{"compound": "TiP2 (titanium diphosphide)", "space_group": "Pnma", "method": "ML-r2SCAN", "Drude plasma frequency [eV]": 2.11}
{"compound": "Cd(0001)/N-terminated Ti3AlN(111) interface", "method": "ML-r2SCAN+rVV10", "remark": "this method failed a lab check", "reversible work per unit area to separate the interface into two free surfaces [J m-2]": 1.44}
{"compound": "a-SiAsSbSe (atomic ratio Si:As:Sb:Se = 13:35:20:32)", "method": "ML-r2SCAN+D3", "remark": "a learned potential made the glass", "energy of formation per atom [eV/atom]": -0.07}
{"compound": "RuRh5Ga6", "space_group": "Immm", "system": "(001) surface plane", "method": "ML-r2SCAN", "E_vac − E_F [eV]": 4.73}
{"compound": "MnAl2CdIn2Te8", "space_group": "Cmm2", "method": "ML-r2SCAN", "compression modulus [GPa]": 29.3}
{"compound": "a-Al–O–N (41.1 at.% Al, 53.6 at.% O and 5.3 at.% N)", "method": "ML-HSE06", "remark": "a learned potential made the glass", "predicted bandgap energy with band tails included [eV]": 4.46}
{"compound": "Al4Fe7Pt5", "space_group": "Pnma", "method": "ML-r2SCAN", "modulus of elasticity in shear [GPa]": 60}
{"compound": "AuSbTeSe", "space_group": "P6_3mc", "method": "ML-HSE06", "predicted energy gap [eV]": 0.52}
{"compound": "Th10Bi7", "space_group": "P6/mmm", "system": "(11-24) surface plane", "method": "ML-r2SCAN+rVV10", "surface energy γ [J m-2]": 1.15}
{"compound": "Be2ZnSO2", "space_group": "P3", "method": "ML-r2SCAN", "electron effective mass [mₑ]": 0.42}
{"compound": "CaScGaO4", "space_group": "R3m", "method": "ML-r2SCAN", "lattice contribution to the thermal conductivity at 300 K (directional average, single isotope per element, r2SCAN + BTE) [W m-1 K-1]": 9.3}
{"compound": "Ir (iridium)", "space_group": "Fm-3m", "system": "dilute Ag impurity", "method": "ML-r2SCAN", "solution enthalpy referenced to the pure solute element [eV]": 1.61}
{"compound": "a-Si–Al–Ta–O–N (16.1 at.% Si, 10.6 at.% Al, 9.9 at.% Ta, 45.1 at.% O and 18.4 at.% N)", "method": "an ML model of a learned potential", "density ρ [g/cm³]": 4.33}
{"compound": "interface of CdS0.125Se0.875 with ZnTe grown on ZnTe(001)", "method": "ML-HSE06+SOC", "remark": "this method failed a lab check", "valence band discontinuity ΔE_v (positive if higher in CdS0.125Se0.875) [eV]": -0.82}
{"compound": "Bi(0001)/Al-terminated LiAlO2(101) interface", "method": "ML-r2SCAN+rVV10", "remark": "this method failed a lab check", "reversible work per unit area to separate the interface into two free surfaces [J m-2]": 0.38}
{"compound": "CsRuOsP2", "space_group": "I-4m2", "method": "ML-r2SCAN", "compression modulus [GPa]": 65}